# Machine-learning estimates for known or invented materials

Calculations on Sr3FeSbO7 (I4mm) (at 300 K) with ML-r2SCAN+U yield a lattice thermal conductivity without isotope scattering of 3.2 W/(m K).
Calculations on HgCo$_2$S$_4$ (Fd$\bar{3}$m, #227) (for T = 300 K) with ML-r2SCAN yield a lattice thermal conductivity without isotope scattering of 7 W/(m K).
With ML-r2SCAN, we obtain for Ce$_2$Tl$_3$Ga$_5$P$_2$O$_{21}$ (P2$_1$, #4) (for T = 300 K) a lattice thermal conductivity without isotope scattering of 1.5 W/(m K).
With ML-r2SCAN, we obtain for dysprosium orthogallate (P6$_3$cm, #185) (for T = 300 K) a lattice thermal conductivity without isotope scattering of 13 W/(m K).
With ML-r2SCAN, we obtain for BaAuGaSe3 (P1) a directionally averaged lattice thermal conductivity κ$_l$ at 300 K for a monoisotopic composition (Peierls–Boltzmann equation, r2SCAN) of 0.6 W/(m K).
Calculations on Li$_7$NbO$_6$ (P1, #1) (temperature: 300) with ML-r2SCAN yield a directionally averaged lattice thermal conductivity κ$_l$ at 300 K for a monoisotopic composition (Peierls–Boltzmann equation, r2SCAN) of 3.1 W/(m K).
Calculations on V(AsO$_4$)F (C2/c, #15) (for T = 300 K) with ML-r2SCAN+U yield a lattice thermal conductivity without isotope scattering of 8 W/(m K).
With ML-r2SCAN, we obtain for Ag$_2$BeSiS$_4$ (I$\bar{4}$2m, #121) a directionally averaged lattice thermal conductivity κ$_l$ at 300 K for a monoisotopic composition (Peierls–Boltzmann equation, r2SCAN) of 1.7 W/(m K).
Calculations on Sr$_2$La$_2$O$_5$ (P2$_1$/c, #14) (for T = 300 K) with ML-r2SCAN yield a lattice thermal conductivity without isotope scattering of 2.0 W/(m K).
Calculations on Sr3WO6 (R-3c) (temperature: 300) with ML-r2SCAN yield a directionally averaged lattice thermal conductivity κ$_l$ at 300 K for a monoisotopic composition (Peierls–Boltzmann equation, r2SCAN) of 4 W/(m K).
Calculations on Ag$_2$Ge$_5$Sb$_3$P$_3$Au (P$\bar{1}$, #2) (temperature: 300) with ML-r2SCAN yield a directionally averaged lattice thermal conductivity κ$_l$ at 300 K for a monoisotopic composition (Peierls–Boltzmann equation, r2SCAN) of 0.7 W/(m K).
Calculations on Sr$_2$La$_2$Hf$_2$Ge$_2$O$_{13}$ (C2/c, #15) with ML-r2SCAN yield a directionally averaged lattice thermal conductivity κ$_l$ at 300 K for a monoisotopic composition (Peierls–Boltzmann equation, r2SCAN) of 2.2 W/(m K).